Predictions of a model fitted to DFT (not simulated directly)

Crystal; Space group; Method; Result
Ga3O3P; No. 176; ML-r²SCAN, quasi-harmonic to first order; mean linear thermal expansion at 300 K by r2SCAN 3.9 10⁻⁶/K
GeO4Zn2; No. 58; ML-r²SCAN, quasi-harmonic to first order; mean linear thermal expansion at 300 K by r2SCAN 10.2 10⁻⁶/K
LiTe2Ti; No. 164; ML-r²SCAN, quasi-harmonic to first order; mean linear thermal expansion at 300 K by r2SCAN 23.0 10⁻⁶/K
Hf5Si3; No. 193; ML-r²SCAN; mean linear thermal expansion at 300 K 7.0 ppm/K
As2CdGeHg3P8; No. 81; ML-r²SCAN; mean linear thermal expansion at 300 K 7.3 ppm/K
Mg4In3SbAs3P; P2/m; ML-r²SCAN; mean linear thermal expansion at 300 K 12.4 ppm/K
Ba4O7PtSe3; No. 31; ML-r²SCAN, quasi-harmonic to first order; mean linear thermal expansion at 300 K by r2SCAN 14.8 10⁻⁶/K
B2Hf2N; No. 194; ML-r²SCAN; mean linear thermal expansion at 300 K 5.6 ppm/K
CuSrZn2; No. 166; ML-r²SCAN, quasi-harmonic to first order; mean linear thermal expansion at 300 K by r2SCAN 17.8 10⁻⁶/K
Ga7SScSe20; No. 38; ML-r²SCAN+rVV10; mean linear thermal expansion at 300 K 12.0 ppm/K
BGa7N8; No. 8; ML-r²SCAN; mean linear thermal expansion at 300 K 4.4 ppm/K
LiN4Ti3; No. 166; ML-r²SCAN, quasi-harmonic to first order; mean linear thermal expansion at 300 K by r2SCAN 11.9 10⁻⁶/K
AgAs2Fe3Pd7Ti6; No. 139; ML-r²SCAN, quasi-harmonic to first order; mean linear thermal expansion at 300 K by r2SCAN 11.3 10⁻⁶/K
Ag2CIn2O7Sr; No. 146; ML-r²SCAN, quasi-harmonic to first order; mean linear thermal expansion at 300 K by r2SCAN 9.0 10⁻⁶/K
GaLaSe2; No. 11; ML-r²SCAN+rVV10, quasi-harmonic to first order; mean linear thermal expansion at 300 K by r2SCAN 14.6 10⁻⁶/K
CrMgMnNiPt2; No. 44; ML-r²SCAN, quasi-harmonic to first order; mean linear thermal expansion at 300 K by r2SCAN 11.4 10⁻⁶/K
Fe6NiRh; P21212; ML-r²SCAN; mean linear thermal expansion at 300 K 10.9 ppm/K
Zr3Ta5Mn3Ge4; P-3m1; ML-r²SCAN; mean linear thermal expansion at 300 K 7.6 ppm/K
double perovskite LuNbO6Sr2; -; ML-r²SCAN; mean linear thermal expansion at 300 K 8.0 ppm/K
CdMnS4Zn2; No. 36; ML-r²SCAN+rVV10, quasi-harmonic to first order; mean linear thermal expansion at 300 K by r2SCAN 5.5 10⁻⁶/K
CaN4Ti3; No. 221; ML-r²SCAN, quasi-harmonic to first order; mean linear thermal expansion at 300 K by r2SCAN 10.7 10⁻⁶/K
Cu3In; No. 225; ML-r²SCAN; mean linear thermal expansion at 300 K 21.5 ppm/K
BF7S; No. 143; ML-r²SCAN; mean linear thermal expansion at 300 K 32.7 ppm/K
B10C3Hf; No. 160; ML-r²SCAN, quasi-harmonic to first order; mean linear thermal expansion at 300 K by r2SCAN 3.4 10⁻⁶/K
K3Ca3CuO6; P21/m; ML-r²SCAN; mean linear thermal expansion at 300 K 16.2 ppm/K
GaPdV2; No. 216; ML-r²SCAN, quasi-harmonic to first order; mean linear thermal expansion at 300 K by r2SCAN 11.7 10⁻⁶/K
Y2TaC2; P-3m1; ML-r²SCAN+rVV10, quasi-harmonic to first order; mean linear thermal expansion at 300 K by r2SCAN 6.5 10⁻⁶/K
CFe2Pd2RhRu; No. 107; ML-r²SCAN, quasi-harmonic to first order; mean linear thermal expansion at 300 K by r2SCAN 9.9 10⁻⁶/K
IrNaSr; No. 63; ML-r²SCAN, quasi-harmonic to first order; mean linear thermal expansion at 300 K by r2SCAN 23.8 10⁻⁶/K
GaMg2Mo4Se9Te; No. 4; ML-r²SCAN, quasi-harmonic to first order; mean linear thermal expansion at 300 K by r2SCAN 7.6 10⁻⁶/K
Co4FeSi; No. 187; ML-r²SCAN, quasi-harmonic to first order; mean linear thermal expansion at 300 K by r2SCAN 11.9 10⁻⁶/K
Bi2PPt3Pu3; No. 6; ML-r²SCAN+rVV10; mean linear thermal expansion at 300 K 11.2 ppm/K